Estimated by a model fitted to DFT

Within estimated r2SCAN+rVV10, the interface between Au(001) and Ti-terminated 211 MAX-type Ti2AlN(0001) (remark: this method has passed no lab check, and failed one on pairs that react) is found to have a W_sep of 4.43 J/m2.

Within estimated r2SCAN+rVV10, P6_3/mmc La(0001)/Fm-3m PrH2(111) is found to have a W_sep of 1.53 J/m2.

Fm-3m HfN(100)/P6_222 CrSi2(10-10) was studied in estimated r2SCAN+rVV10 (remark: this method failed a lab check: work of separation), where its W_sep equals 3.1 J/m2.

Cmcm Pd3S(001) on P6/mmm SrPd5(10-10) was studied in estimated r2SCAN+rVV10, where its W_sep equals 2.7 J/m2.